# Output of a DFT surrogate for possibly hypothetical materials (not simulated directly)

We ran ML-r²SCAN+rVV10 on Fm-3m Pt(111) on Cmmm Nb5B6(010) (remark: this method failed a lab check) and found that its work of separation is 5.66 J/m2.
When Zr3O (0001) (R-3c)/GeSe (001) (Pnma) is calculated with ML-r²SCAN+rVV10 (remark: this method failed a lab check), the work of separation is 2.93 J/m2.
When P-3m1 SnS2(0001) on Pm-3m ZrRh3(111) is calculated with ML-r²SCAN+rVV10 (remark: this method failed a lab check), the work of separation is 2.71 J/m2.
We ran ML-r²SCAN+rVV10 on GeTe (100) (Fm-3m)/As2S3 (010) (P2_1/c) (remark: this method failed a lab check) and found that its work of separation is 0.33 J/m2.
When CsPbBr3 (100) (Pm-3m)/RbAu (100) (Pm-3m), coincidence cell 2 is calculated with ML-r²SCAN+rVV10 (remark: this method failed a lab check), the work of separation is 0.60 J/m2.
When KPrO2 (0001) (R-3m)/SrWO4 (112) (I4_1/a) is calculated with ML-r²SCAN+rVV10 (remark: this method failed a lab check), the work of separation is 0.24 J/m2.
We ran ML-r²SCAN+rVV10 on CaO (100) (Fm-3m)/SrBi2O4 (100) (C2/m) (remark: this method failed a lab check) and found that its work of separation is 0.37 J/m2.
We ran ML-r²SCAN+rVV10 on P42/mnm MgF2(101) on P-62m Pd2Si(10-10) (remark: this method failed a lab check) and found that its work of separation is 0.71 J/m2.
When Immm Rb2PtS2(011) on P3121 GaPO4(10-12) is calculated with ML-r²SCAN+rVV10 (remark: this method failed a lab check), the work of separation is 1.06 J/m2.
We ran ML-r²SCAN+rVV10 on Ta2N (0001) (P-31m)/Mo (100) (Im-3m), coincidence cell 2 (remark: this method failed a lab check) and found that its work of separation is 5.78 J/m2.
When Sb2S3 (101) (Pnma)/MoS2 (0001) (P6_3/mmc) is calculated with ML-r²SCAN+rVV10 (remark: this method failed a lab check), the work of separation is 0.23 J/m2.
When NaMgF3 (010) (Pnma)/MoSe2 (0001) (P6_3/mmc) is calculated with ML-r²SCAN+rVV10 (remark: this method failed a lab check), the work of separation is 0.34 J/m2.
When Li3TaO4 (001) (C2/c)/Cu2ZnSiTe4 (001) (I-42m) is calculated with ML-r²SCAN+rVV10 (remark: this method failed a lab check), the work of separation is 0.56 J/m2.
We ran ML-r²SCAN+rVV10 on V3B4 (112) (Immm)/Si3Ge (110) (P-4m2) [diamond structure (100)] (remark: this method failed a lab check) and found that its work of separation is 2.83 J/m2.
When LiF (100) (Fm-3m)/Sc2N (0001) (P-3m1), coincidence cell 2 is calculated with ML-r²SCAN+rVV10 (remark: this method failed a lab check), the work of separation is 0.82 J/m2.
We ran ML-r²SCAN+rVV10 on NiTe2 (0001) (P-3m1)/Ti5Al2C3 (0001) (R-3m) (remark: this method failed a lab check) and found that its work of separation is 2.78 J/m2.